Formula	Space group	System	Method	Result
Ag₂Ba₆Zn	C2/m, monoclinic	-	ML-r²SCAN+rVV10	resistivity–mean free path product along the worst axis 42.1 ×10⁻¹⁶ Ω m²
CGe₂V₂Y₂	I4/mmm, tetragonal	-	ML-r²SCAN	resistivity–mean free path product (ρλ) 31.1 ×10⁻¹⁶ Ω m²
Cu₂Pd₂Pt₃	C2/m, monoclinic	-	ML-r²SCAN	interband contribution to ε2 at 5 eV 4.88
Zr4AlC2S	P-6m2	-	ML-r²SCAN	V/N 16.4 A^3/atom
tetragonal GeO₂(100) on top of tetragonal Rb₂CaH₄(001)	-	-	ML-r²SCAN+rVV10	interface dipole Δ 1.51 eV
Cu₅Nb₂O₁₀	P1̄, triclinic	-	ML-r²SCAN	widest gap in the phonon density of states 37 1/cm
Er2Ti2V4Cu5Se13	C2/m	-	ML-r²SCAN	DOS at the Fermi level 0.185 per eV per atom
CsRbH2Cl4	I422	-	ML-r²SCAN+rVV10	cohesive energy Ec 2.92 eV per atom
Ag₃BaBi₂	C2/m, monoclinic	-	ML-r²SCAN+rVV10	interband contribution to ε2 at 0.75 eV 17.8
C₄MgN₄Rb₂	Imma, orthorhombic	(001)-oriented surface	ML-r²SCAN	scalar surface stress ½ Tr f (positive if tensile) 0.05 N/m
BiCaIn₄Ni₆	Pmmm, orthorhombic	-	ML-r²SCAN	mean sound velocity vm 2.50 km s⁻¹
CaLi₅	P6/mmm, hexagonal	-	ML-r²SCAN	elastic modulus 18.8 GPa
CoLa₄Li	F4̄3m, cubic	-	ML-r²SCAN	real relative permittivity (n² − k²) at 633 nm -10.7
Ba₇Bi₈O₂₄	R32, rhombohedral	-	ML-r²SCAN+rVV10	crystal density 7.86 g/cm^3
YCuS2	P21/c	at 300 K	ML-r²SCAN	median heat-carrier MFP 29.6 nm
SmTaON2	Pnma	-	ML-r²SCAN	m*_pol (electron) 0.61 mₑ